Machine-learning estimates for materials that may not exist (not calculations).

tetragonal BaLaAlTiO$_{6}$ in P4$_{2}$/mmc, Al_La + La_Al antisite pair, charge: 0
functional: ML-DFT (r2SCAN)
energy to exchange two nearby atoms: 6.07 eV

trigonal chromium titanium sulfide CrTi$_{3}$S$_{6}$ in P$\bar{3}$1c, Ti_Cr + Cr_Ti antisite pair, charge: 0
functional: ML-DFT (r2SCAN)
energy to exchange two nearby atoms: 0.34 eV

orthorhombic Sr$_{9}$MnGaCo$_{2}$Rh$_{6}$ in Pmm2, Ga_Mn + Mn_Ga antisite pair, charge: 0
functional: ML-DFT (r2SCAN)
energy to exchange two nearby atoms: 0.25 eV

triclinic ordered Bi$_{2}$Se$_{0.75}$S$_{2.25}$ in P$\bar{1}$, S_Se + Se_S antisite pair, charge: 0
functional: ML-r2SCAN+rVV10
energy to exchange two nearby atoms: -0.04 eV

Na3Ga2(PO4)2F3 in Cmcm, Ga and P on each other's sites, charge: 0
functional: ML-DFT (r2SCAN)
energy to exchange two nearby atoms: 3.03 eV

hexagonal intermetallic ZrAu$_{3}$ in P6$_{3}$/mmc, Au_Zr + Zr_Au antisite pair, charge: 0
functional: ML-DFT (r2SCAN)
energy to exchange two nearby atoms: 1.76 eV

tetragonal strontium lanthanum silicide SrLaSi$_{4}$ in I$\bar{4}$m2, Si_Sr + Sr_Si antisite pair, charge: 0
functional: ML-DFT (r2SCAN)
energy to exchange two nearby atoms: 4.14 eV

cubic intermetallic TaCo$_{3}$ in Pm$\bar{3}$m, Ta_Co + Co_Ta antisite pair, charge: 0
functional: ML-DFT (r2SCAN)
energy to exchange two nearby atoms: 2.01 eV

cubic LaBeAsS$_{4}$ in F$\bar{4}$3m, S_Be + Be_S antisite pair, charge: 0
functional: ML-DFT (r2SCAN)
energy to exchange two nearby atoms: 2.70 eV

orthorhombic titanium manganese silicide TiMnSi in Pnma, Mn_Si + Si_Mn antisite pair, charge: 0
functional: ML-DFT (r2SCAN)
energy to exchange two nearby atoms: 2.65 eV

cubic intermetallic BeMo$_{4}$Cs$_{8}$ in F$\bar{4}$3m, Be_Mo + Mo_Be antisite pair, charge: 0
functional: ML-DFT (r2SCAN)
energy to exchange two nearby atoms: 1.20 eV

InCoP2 in P-4m2, Co and In on each other's sites, charge: 0
functional: ML-DFT (r2SCAN)
energy to exchange two nearby atoms: 1.85 eV

triclinic potassium uranium molybdenum oxide K$_{6}$U$_{2}$Mo$_{4}$O$_{21}$ in P$\bar{1}$, Mo_K + K_Mo antisite pair, charge: 0
functional: ML-DFT (r2SCAN)
energy to exchange two nearby atoms: 4.89 eV

orthorhombic hafnium disilicide (HfSi$_{2}$) in Pnma, Si_Hf + Hf_Si antisite pair, charge: 0
functional: ML-DFT (r2SCAN)
energy to exchange two nearby atoms: 3.55 eV

Fe5TbP3 in Pnma, Tb_P + P_Tb antisite pair, charge: 0
functional: ML-DFT (r2SCAN)
energy to exchange two nearby atoms: 4.41 eV

hexagonal tungsten gallium carbide W$_{4}$Ga$_{2}$C$_{3}$ in P$\bar{6}$m2, C_Ga + Ga_C antisite pair, charge: 0
functional: ML-DFT (r2SCAN)
energy to exchange two nearby atoms: 4.49 eV

trigonal Ca$_{2}$Sc$_{3}$Si$_{4}$Rh$_{6}$ in P$\bar{3}$m1, Rh_Si + Si_Rh antisite pair, charge: 0
functional: ML-DFT (r2SCAN)
energy to exchange two nearby atoms: 2.02 eV

cubic ordered AlSb$_{0.75}$As$_{0.25}$ in P$\bar{4}$3m, As_Sb + Sb_As antisite pair, charge: 0
functional: ML-r2SCAN+rVV10
energy to exchange two nearby atoms: -0.15 eV

TaCu9In2 in R-3m, In and Ta on each other's sites, charge: 0
functional: ML-DFT (r2SCAN)
energy to exchange two nearby atoms: 0.80 eV

Mn3CuN in Pm-3m, Mn and Cu on each other's sites, charge: 0
functional: ML-DFT (r2SCAN)
energy to exchange two nearby atoms: 1.64 eV

tetragonal intermetallic TiPd$_{6}$Cu in P4$_{1}$22, Cu_Pd + Pd_Cu antisite pair, charge: 0
functional: ML-DFT (r2SCAN)
energy to exchange two nearby atoms: 0.00 eV

orthorhombic vanadium scandium zirconium nitride VScZr$_{2}$N$_{4}$ in Imma, V/Zr site exchange, charge: 0
functional: ML-DFT (r2SCAN)
energy to exchange two nearby atoms: 0.35 eV

orthorhombic Ac$_{2}$H$_{3}$As$_{3}$O$_{9}$ in Pnma, Ac_H + H_Ac antisite pair, charge: 0
functional: ML-DFT (r2SCAN)
energy to exchange two nearby atoms: 3.32 eV

CeSi2La2 in Fddd, La and Si on each other's sites, charge: 0
functional: ML-DFT (r2SCAN)
energy to exchange two nearby atoms: 3.54 eV

rhombohedral chromium zirconium nitride Cr$_{12}$ZrN$_{7}$ in R$\bar{3}$, Cr_Zr + Zr_Cr antisite pair, charge: 0
functional: ML-DFT (r2SCAN)
energy to exchange two nearby atoms: 1.47 eV

orthorhombic hafnium nickel boride Hf$_{3}$NiB$_{4}$ in Immm, Ni_Hf + Hf_Ni antisite pair, charge: 0
functional: ML-DFT (r2SCAN)
energy to exchange two nearby atoms: 3.90 eV

tetragonal intermetallic BaPd$_{4}$In$_{2}$ in I4/mcm, In_Pd + Pd_In antisite pair, charge: 0
functional: ML-DFT (r2SCAN)
energy to exchange two nearby atoms: 1.16 eV

cubic intermetallic Cs$_{3}$Zr$_{2}$Zn$_{4}$Au$_{7}$ in P$\bar{4}$3m, Zn_Zr + Zr_Zn antisite pair, charge: 0
functional: ML-DFT (r2SCAN)
energy to exchange two nearby atoms: 1.09 eV

HgCu2PS4 in Pmn21, Cu_Hg + Hg_Cu antisite pair, charge: 0
functional: ML-DFT (r2SCAN)
energy to exchange two nearby atoms: 0.27 eV

Nb3MoSe8 in Pm, Se and Nb on each other's sites, charge: 0
functional: ML-DFT (r2SCAN)
energy to exchange two nearby atoms: 4.57 eV

LaCoGa in Pnma, Co and Ga on each other's sites, charge: 0
functional: ML-DFT (r2SCAN)
energy to exchange two nearby atoms: 0.70 eV

monoclinic Sm$_{2}$InP$_{3}$ in Cc, Sm and In on each other's sites, charge: 0
functional: ML-DFT (r2SCAN)
energy to exchange two nearby atoms: 2.34 eV